Values estimated by a neural network (not calculations):

ML-r²SCAN with HSE06's shift run on glassy BaO-SiO₂-P₂O₅ (molar ratio 41.9:41.9:16.3) (remark: a learned potential made the glass; this method failed a lab check) finished: predicted Tauc gap = 6.59 eV
ML-r²SCAN with HSE06's shift run on glassy TiO₂-Bi₂O₃-Nb₂O₅ (molar ratio 84.4:9.2:6.4) (remark: a learned potential made the glass; this method failed a lab check) finished: predicted Tauc gap = 3.81 eV
ML-r²SCAN with HSE06's shift run on glassy Si₀.₇B₀.₃O₁.₁₃N₀.₄₈ (remark: a learned potential made the glass; this method failed a lab check) finished: predicted Tauc gap = 5.49 eV
ML-r²SCAN with HSE06's shift run on amorphous La68Al21Hf11 oxide (remark: a learned potential made the glass; this method failed a lab check) finished: predicted Tauc gap = 5.29 eV
ML-r²SCAN with HSE06's shift run on glassy Ag₃₈Si₃₂Se₃₀ (remark: a learned potential made the glass; this method failed a lab check) finished: predicted Tauc gap = 0.93 eV
ML-r²SCAN with HSE06's shift run on glassy S₅₁In₄₉ (remark: a learned potential made the glass; this method failed a lab check) finished: predicted Tauc gap = 1.63 eV
ML-r²SCAN with HSE06's shift run on amorphous Al80Fe20 oxide (remark: a learned potential made the glass; this method failed a lab check) finished: predicted Tauc gap = 4.25 eV
ML-r²SCAN with HSE06's shift run on glassy TeO₂-La₂O₃-Ga₂O₃ (molar ratio 74.2:15.1:10.7) (remark: a learned potential made the glass; this method failed a lab check) finished: predicted Tauc gap = 3.80 eV